Rough figures, taken from calculations and perturbed at random.

Approximate r2SCAN (VASP, relaxed, spin orbit: False) | Sb substituting for Si in plane 3 (site 4, 4 Si neighbors) at the a-Ti0.50Si0.50/Si interface, sample 14 | electron Schottky barrier shift Δφ_Bn | about -0.1 eV
For the energy to transfer the dopant from the In0.5Ga0.5P interior to the interface of Bi substituting for As or P at the In0.5Ga0.5P/GaAs(001) interface (at a coverage of 0.78 × 10¹⁴ atoms cm⁻²), approximate r2SCAN meta-GGA yields about -0.13 eV.
In approximate r2SCAN+rVV10 with HSE06 band edges, the E_c(film) - E_c(substrate) associated with Fd-3m La2Zr2O7(110) on P213 FeSi(110) is about 1.66 eV.
In this work, the E_c(film) - E_c(substrate) for ZnPdF6 (0001) grown on WSe2 (0001) at the approximate r2SCAN+rVV10 with HSE06 band edges level is about -0.76 eV.
As for an amorphous Ti0.50(Si,Ge)0.50 contact to Si0.5Ge0.5 with Al substituted for Si at film site 11 (coordinated to 7 Ti and 3 Si, wide sample 3), the electron Schottky barrier shift Δφ_Bn with approximate HSE06 (Ansatz, unrelaxed) comes out at about 0.0 eV.
With exchange and correlation described by approximate r2SCAN meta-GGA, the energy to transfer the dopant from the In0.5Al0.5P interior to the interface for Sc_Al, Sc_Ga or Sc_In at the In0.5Al0.5P/In0.5Ga0.5P(001) interface (at a coverage of 1.55 × 10¹⁴ atoms cm⁻²) is about -0.03 eV.
As for P-4m2 CdZnTe2(100) [zincblende (110)] on P-4m2 InGaP2(112) [zincblende (110)], the E_c(film) - E_c(substrate) with approximate r2SCAN+rVV10 with HSE06 band edges comes out at -0.3 eV.
According to approximate HSE06 hybrid DFT, the (+1/0) level's depth below the conduction band minimum for a gallium-for-aluminum substitution complexed with a lanthanum-for-aluminum substitution (GaAl–LaAl) in α-aluminum oxide (R-3c) equals about 7.08 eV.
The E_c(top layer) - E_c(bottom layer) that approximate r2SCAN+rVV10 with HSE06 band edges assigns to BiOI on WSi2N4 is -1.6 eV.
For the association energy for neutral defects (> 0 is attractive) for the calcium vacancy complexed with a fluorine interstitial (V_Ca–F_i) in fluorite calcium fluoride (remark: the host may rearrange around v_Ca(0)), the approximate HSE06 hybrid DFT value is about 0.8 eV.
Applied to Sb substituting for Si in plane 1 (site 1, 4 Si neighbors) at the a-Pt0.50Si0.50/Si interface, sample 1, approximate r2SCAN (VASP, unrelaxed, k points: 4, spin orbit: False) gives the segregation energy E_seg from the bulk as -1.4 eV.
For a Mo2B contact on InP (110) (remark: this method failed its lab check), we find the approximate r2SCAN with HSE06 band edges Schottky barrier height for holes to be 0.6 eV.
In approximate r2SCAN meta-GGA, the upper limit of the migration energy for three-dimensional diffusion associated with oxygen-vacancy-assisted migration of oxygen-site chlorine in β-gallium(III) oxide (C2/m, +1 charge state) is about 4.40 eV.
Method: approximate r2SCAN meta-GGA; property: migration barrier for 3D percolation; structure: F migration by the interstitial mechanism in Al2O3 (R-3c, corundum, charge -1); value: 2.11 eV.
The E_c(second layer) - E_c(first layer) for InAs0.5P0.5/In0.3125Al0.6875As on InP(001), according to approximate HSE06 with spin–orbit coupling, is about 0.86 eV.
[approximate r2SCAN meta-GGA] The GB segregation energy E_seg per defect for a Σ27(115) grain boundary in Cu with S at interstitial site 1 in a 3-fold supercell is -0.45 eV.
For the metastable (−1/−2) level's depth below the conduction band minimum for a gallium-for-silicon substitution complexed with a phosphorus-for-silicon substitution (GaSi–PSi) in quartz (silica) (P3_221) (remark: the host may rearrange around Ga_Si–P_Si(-2)), the approximate HSE06 hybrid DFT value is 1.4 eV.
Result for a lanthanum-for-zirconium substitution complexed with a silicon-for-hafnium substitution (LaZr–SiHf) in ordered Hf0.5Zr0.5O2 (Pc, chemically ordered alloy) (remark: the host may rearrange around La_Zr–Si_Hf(+1)), approximate HSE06 hybrid DFT level, association energy for (La_Zr-Si_Hf)^+1 formed from La_Zr^0 + Si_Hf^+1 (> 0 is attractive): 1.5 eV.
